Surrogate-model predictions for possibly hypothetical materials (not calculations):

* a-As9Ge14Te20Se32S25: ML-r2SCAN+D3 (remark: a learned potential made the glass) formation energy -0.1 eV/atom
* amorphous 49.2MgO–43.1SiO2–5.1TiO2–2.6Al2O3 (mol%): ML-r²SCAN (remark: a learned potential made the glass) formation energy -3.0 eV/atom
* amorphous As36Si11Ga20Te30Se3: ML-r2SCAN+D3 (remark: a learned potential made the glass) formation energy -0.1 eV/atom
* a-As30Ge24S25Se21: ML-r2SCAN+D3 (remark: a learned potential made the glass) formation energy -0.1 eV/atom
* amorphous La44Si40Sr16 oxide: ML-r²SCAN (remark: a learned potential made the glass) formation energy -3.4 eV/atom
* a-As44Ge16Te28Se12: ML-r2SCAN+D3 (remark: a learned potential made the glass) formation energy 0.1 eV/atom
* a-As3Ge4Si1S92: ML-r2SCAN+D3 (remark: a learned potential made the glass) formation energy 0.0 eV/atom
* amorphous Si70Ta30 oxynitride with 8% N: ML-r²SCAN (remark: a learned potential made the glass) formation energy -2.7 eV/atom
* a-Si0.88Sr0.12O1.209N0.447: ML-r²SCAN (remark: a learned potential made the glass) formation energy -2.4 eV/atom
* amorphous Ga58As42 oxynitride with 21% N: ML-r²SCAN (remark: a learned potential made the glass) formation energy -1.8 eV/atom
* a-Sb26Se74: ML-r2SCAN+D3 (remark: a learned potential made the glass) formation energy -0.1 eV/atom
* amorphous S90Sc10 oxide: ML-r²SCAN (remark: a learned potential made the glass) formation energy -2.1 eV/atom